# Learned estimates of DFT results for real and hypothetical materials

We ran ML-r2SCAN+rVV10 on Mo53N47 glass (mass density 1.821 g cm⁻³) (remark: a learned potential made the glass) and found that its Young's modulus of elasticity is 171 GPa.

When Al2O3-doped SnO2 glass (10.5 mol% Al2O3) is calculated with ML-r2SCAN+rVV10 (remark: a learned potential made the glass), the Young's modulus of elasticity is 137 GPa.

When SiO2-Li2O glass (molar ratio 85.1:14.9) is calculated with ML-r2SCAN+rVV10 (remark: a learned potential made the glass), the Young's modulus of elasticity is 66 GPa.

We ran ML-r2SCAN+rVV10 on Se57P36Ge7 glass (remark: a learned potential made the glass) and found that its Young's modulus of elasticity is 16 GPa.

When Sc2O3-doped La2O3 glass (7 mol% Sc2O3) is calculated with ML-r2SCAN+rVV10 (remark: a learned potential made the glass), the Young's modulus of elasticity is 78 GPa.

When amorphous Co68B26Nb6 is calculated with ML-r2SCAN meta-GGA (remark: a learned potential made the glass; the modulus is about 15% above a fully relaxed glass's), the Young's modulus of elasticity is 198 GPa.

When amorphous Si79B21 oxynitride with 55% N is calculated with ML-r2SCAN+rVV10 (remark: a learned potential made the glass), the Young's modulus of elasticity is 153 GPa.

When glassy Zr51B35Ti14 is calculated with ML-r2SCAN meta-GGA (remark: a learned potential made the glass; the modulus is about 15% above a fully relaxed glass's), the Young's modulus of elasticity is 127 GPa.